Predictions of a model fitted to DFT for real and hypothetical materials.

We ran ML-r2SCAN with HSE06 band edges on Cl at the O position in monoclinic indium niobate (at the chemical potential limit most favorable to the defect) (remark: further charges may be stable) and found that its energy of defect formation with the Fermi level at the gap centre is 1.02 eV.
When F on O's site in AgAlO2 [R-3m] is calculated with an ML model of the study of a defect (r2SCAN, against HSE06's band edges) (remark: further charges may be stable), the defect formation energy E_f (E_F at midgap, most favorable chemical potentials) is 1.40 eV.
When a H interstitial defect in Ir2S3 (iridium(III) sulfide) [Pbcn] (at the chemical potential limit most favorable to the defect) is calculated with ML-r2SCAN with HSE06 band edges (remark: further charges may be stable), the energy of defect formation with the Fermi level at the gap centre is 2.04 eV.
When O vacancy in LaWO5 [Cmcm] (in the growth that favours it most) is calculated with ML-r2SCAN with HSE06 band edges (remark: further charges may be stable), the energy of defect formation with the Fermi level at the gap centre is 0.07 eV.
When a Cu interstitial in Li15CuTa16O48 [P-1] (at the chemical potential limit most favorable to the defect) is calculated with ML-r2SCAN with HSE06 band edges (remark: further charges may be stable), the energy of defect formation with the Fermi level at the gap centre is 1.95 eV.
We ran ML-r2SCAN with HSE06 band edges on Be on Al's site in YAlO3 [R-3c] (in the growth that favours it most) (remark: further charges may be stable) and found that its energy of defect formation with the Fermi level at the gap centre is 0.48 eV.
When a N interstitial defect in ordered Ge0.3125Si0.6875 [P1] (at the chemical potential limit most favorable to the defect) is calculated with ML-r2SCAN with HSE06 band edges (remark: further charges may be stable), the energy of defect formation with the Fermi level at the gap centre is 3.22 eV.
We ran ML-r2SCAN with HSE06 band edges on Sb at the W position in BaWO4 (barium tungstate) [P21/c] (at the chemical potential limit most favorable to the defect) (remark: further charges may be stable) and found that its energy of defect formation with the Fermi level at the gap centre is 0.30 eV.
When P at the Se position in Bi2W4Se5S3Br3Cl3 [P3] is calculated with an ML model of the study of a defect (r2SCAN+rVV10, against HSE06's band edges) (remark: further charges may be stable), the defect formation energy E_f (E_F at midgap, most favorable chemical potentials) is 0.74 eV.
We ran an ML model of the study of a defect (r2SCAN+rVV10, against HSE06's band edges) on an Al interstitial defect in K3BiO [P21/m] (remark: further charges may be stable) and found that its defect formation energy E_f (E_F at midgap, most favorable chemical potentials) is 3.79 eV.
When Mg at the Al position in ZnAlAsSe [R3m] is calculated with an ML model of the study of a defect (r2SCAN, against HSE06's band edges) (remark: further charges may be stable), the defect formation energy E_f (E_F at midgap, most favorable chemical potentials) is 0.78 eV.
We ran ML-r2SCAN with HSE06 band edges on a missing Ga atom in CdGa4As4S [R3m] (at the chemical potential limit most favorable to the defect) (remark: further charges may be stable) and found that its energy of defect formation with the Fermi level at the gap centre is 2.21 eV.
When Sc vacancy in YScGaBiO6 [Pnma] (in the growth that favours it most) is calculated with ML-r2SCAN with HSE06 band edges (remark: further charges may be stable), the energy of defect formation with the Fermi level at the gap centre is -0.09 eV.
We ran ML-r2SCAN with HSE06 band edges on W at the Ta position in hexagonal perovskite Ba5Ta4O15 (at the chemical potential limit most favorable to the defect) (remark: further charges may be stable) and found that its energy of defect formation with the Fermi level at the gap centre is -1.08 eV.
We ran ML-r2SCAN with HSE06 band edges on Fe at the Bi position in YBiO3 [R3c] (at the chemical potential limit most favorable to the defect) (remark: further charges may be stable) and found that its energy of defect formation with the Fermi level at the gap centre is 1.44 eV.
When Ag on the Cd site in wurtz-stannite Ag2CdSnS4 (at the chemical potential limit most favorable to the defect) is calculated with ML-r2SCAN+rVV10 with HSE06 band edges (remark: further charges may be stable), the energy of defect formation with the Fermi level at the gap centre is 0.31 eV.